# Output of a DFT surrogate for possibly hypothetical materials (not calculations)

ML-r²SCAN+rVV10 predicts that tetragonal vanadium tetrafluoride(0 0 1) surface (No. 139) (from the bulk band edges) has an ionization potential of 8.7 eV.
ML-r²SCAN+rVV10 gives C2/c Ta2O5(100)/I4/mmm Ca4As2O(001) (remark: this method failed a lab check) a work per unit area to separate the interface into two free surfaces of 1.0 J m⁻².
ML-r²SCAN+D4 predicts that orthorhombic CsGe2SiAsP2 (No. 25) has a shear modulus of 19 GPa.
ML-r²SCAN predicts that dilute-limit W incorporation in bct indium has an enthalpy of dissolution of the solute from its elemental form of 3.1 eV.
ML-HSE predicts that monoclinic NaSrAlO3 (No. 12) has an estimated energy gap of 5.2 eV.
ML-r²SCAN gives trigonal Co7Te2Rh (No. 156) an orientation-averaged linear expansion coefficient α(300 K) of 15 10⁻⁶/K.
ML-r²SCAN+rVV10 gives amorphous Ta69Ba31 oxide (remark: a learned potential made the glass) a formation energy per atom (E_form) of -3.2 eV atom⁻¹.
ML-r²SCAN predicts that orthorhombic Rb3IrH6 (No. 55) has a ΔH_f of -0.4 eV atom⁻¹.